Neural-network predictions for materials that may not exist (not first-principles results):

At the ML model of the study of a defect (r2SCAN+rVV10, against HSE06's band edges) level, a H interstitial (H_i) in monoclinic Na5SrTaP4 (space group Cc, no. 9) (remark: further charges may be stable) shows a defect's formation energy in mid-gap, under the growth that favours it of 1.12 eV. According to ML-r2SCAN with HSE06 band edges, a K antisite on the Pt site (K_Pt) in orthorhombic K2PtSe2 (space group Cmc21, no. 36) (in the growth that favours it most) (remark: further charges may be stable) has a formation energy with Fermi level in mid gap of 1.24 eV. According to an ML model of the study of a defect (r2SCAN, against HSE06's band edges), Sb replacing Ge (Sb_Ge) in tetragonal Ag6GeO4(SO4) (space group I41/amd, no. 141) (remark: further charges may be stable) has a defect's formation energy in mid-gap, under the growth that favours it of 1.60 eV. At the ML-r2SCAN with HSE06 band edges level, F replacing S (F_S) in monoclinic LaCuTeS (space group P21/c, no. 14) (in the growth that favours it most) (remark: further charges may be stable) shows a formation energy with Fermi level in mid gap of 1.50 eV. According to ML-r2SCAN with HSE06 band edges, an As antisite on the In site (As_In) in orthorhombic Al3In2Ga3As8 (space group C222, no. 21) (in the growth that favours it most) (remark: further charges may be stable) has a formation energy with Fermi level in mid gap of 1.38 eV. At the ML model of the study of a defect (r2SCAN, against HSE06's band edges) level, S replacing N (S_N) in orthorhombic CaZn2WN4 (space group Pbca, no. 61) (remark: further charges may be stable) shows a defect's formation energy in mid-gap, under the growth that favours it of 2.11 eV. According to ML-r2SCAN with HSE06 band edges, an O vacancy (V_O) in rhombohedral SnAl3O6 (space group R-3, no. 148) (in the growth that favours it most) (remark: further charges may be stable) has a formation energy with Fermi level in mid gap of 2.65 eV. At the ML-r2SCAN with HSE06 band edges level, a Ti antisite on the Si site (Ti_Si) in sphene (calcium titanium silicate) (space group C2/c, no. 15) (in the growth that favours it most) (remark: further charges may be stable) shows a formation energy with Fermi level in mid gap of 0.56 eV.